Surrogate-model predictions

{"compound": "MoO2(100) [P42/mnm] on a BaTiF6(01-12) [R-3m] substrate", "method": "ML-predicted r2SCAN+rVV10", "remark": "this method failed a lab check: work of separation", "interfacial work of separation [J m⁻²]": 0.6}
{"compound": "LuPd(100) [Pm-3m] on a Li2AgSb(110) [F-43m] substrate", "method": "ML-predicted r2SCAN+rVV10", "remark": "this method failed a lab check: work of separation", "interfacial work of separation [J m⁻²]": 1.9}
{"compound": "AgMg(110) deposited on Ta2Si(101)", "method": "ML-predicted r2SCAN+rVV10", "remark": "this method has passed no lab check, and failed one on pairs that react", "interfacial work of separation [J m⁻²]": 2.4}
{"compound": "Li(110) [Im-3m] on a Ni2B(110) [I4/mcm] substrate", "method": "ML-predicted r2SCAN+rVV10", "interfacial work of separation [J m⁻²]": 2.9}
{"compound": "Pm-3m HfRu(111) on I4/mmm BaO2(001)", "method": "ML-predicted r2SCAN+rVV10", "remark": "this method failed a lab check: work of separation", "interfacial work of separation [J m⁻²]": 4}
{"compound": "Ti2O(0001) [P-3m1] on a SrCO3(001) [Pnma] substrate", "method": "ML-predicted r2SCAN+rVV10", "remark": "this method failed a lab check: work of separation", "interfacial work of separation [J m⁻²]": 1}
{"compound": "BaNb4O6(100) [P4/mmm] on a GeO2(100) [P42/mnm] substrate", "method": "ML-predicted r2SCAN+rVV10", "remark": "this method failed a lab check: work of separation", "interfacial work of separation [J m⁻²]": 2.1}
{"compound": "P4/mbm Mo3B2(110) on Pnnm CaCl2(110)", "method": "ML-predicted r2SCAN+rVV10", "remark": "this method failed a lab check: work of separation", "interfacial work of separation [J m⁻²]": 0.7}
{"compound": "TiAl(110) [P4/mmm] on a CoPt(001) [P4/mmm] substrate", "method": "ML-predicted r2SCAN+rVV10", "interfacial work of separation [J m⁻²]": 4.5}
{"compound": "Co2FeSi(111) [Fm-3m] on a Sm2O2S(0001) [P-3m1] substrate", "method": "ML-predicted r2SCAN+rVV10", "remark": "this method failed a lab check: work of separation", "interfacial work of separation [J m⁻²]": 2.6}
{"compound": "WC(10-11) [P-6m2] on a TiAl(001) [P4/mmm] substrate", "method": "ML-predicted r2SCAN+rVV10", "interfacial work of separation [J m⁻²]": 5.2}
{"compound": "Zn(0001) on Mo-ended Mo3Si(110) (A15 structure)", "method": "ML-predicted r2SCAN+rVV10", "remark": "this method has passed no lab check, and failed one on pairs that react", "interfacial work of separation [J m⁻²]": 3.8}
{"compound": "RbF(100) [Fm-3m] on a La2Si2O7(001) [P21/c] substrate", "method": "ML-predicted r2SCAN+rVV10", "interfacial work of separation [J m⁻²]": 0.7}
{"compound": "CuZn(110) deposited on rutile-type SiO2(110)", "method": "ML-predicted r2SCAN+rVV10", "remark": "this method failed a lab check: a work of adhesion's change between two substrates", "interfacial work of separation [J m⁻²]": 0.6}
{"compound": "Ti(10-11) [P63/mmc] on a MoP(10-11) [P-6m2] substrate", "method": "ML-predicted r2SCAN+rVV10", "interfacial work of separation [J m⁻²]": 4.6}
{"compound": "P63/mmc Ti2InN(0001) on C2/m Nb6C5(11-1)", "method": "ML-predicted r2SCAN+rVV10", "interfacial work of separation [J m⁻²]": 4.2}
{"compound": "LiZn(110) [Fd-3m] on a PrN(100) [Fm-3m] substrate", "method": "ML-predicted r2SCAN+rVV10", "remark": "this method failed a lab check: work of separation", "interfacial work of separation [J m⁻²]": 1.1}
{"compound": "Ti3AlC(111) [Pm-3m] on an YZn(100) [Pm-3m] substrate", "method": "ML-predicted r2SCAN+rVV10", "interfacial work of separation [J m⁻²]": 3.3}
{"compound": "Ag(110) [Fm-3m] on a MoB(001) [I41/amd] substrate", "method": "ML-predicted r2SCAN+rVV10", "interfacial work of separation [J m⁻²]": 2.2}
{"compound": "LaGa2(10-11) [P6/mmm] on a NbSe2(0001) [P63/mmc] substrate", "method": "ML-predicted r2SCAN+rVV10", "interfacial work of separation [J m⁻²]": 1.4}
{"compound": "Mo3Al2C(110) [P4132] on a Li3Sb(110) [Fm-3m] substrate", "method": "ML-predicted r2SCAN+rVV10", "remark": "this method failed a lab check: work of separation", "interfacial work of separation [J m⁻²]": 1.9}
{"compound": "W(100) [Im-3m] on an InP(110) [F-43m] substrate", "method": "ML-predicted r2SCAN+rVV10", "remark": "this method failed a lab check: work of separation", "interfacial work of separation [J m⁻²]": 3.1}
{"compound": "Ba2ZnSb2(110) [Ibam] on a CuGaSe2(101) [I-42d] substrate", "method": "ML-predicted r2SCAN+rVV10", "interfacial work of separation [J m⁻²]": 0.8}
{"compound": "Fd-3m LuRh2(111) on Fd-3m TiW(100) [bcc (100)]", "method": "ML-predicted r2SCAN+rVV10", "interfacial work of separation [J m⁻²]": 5}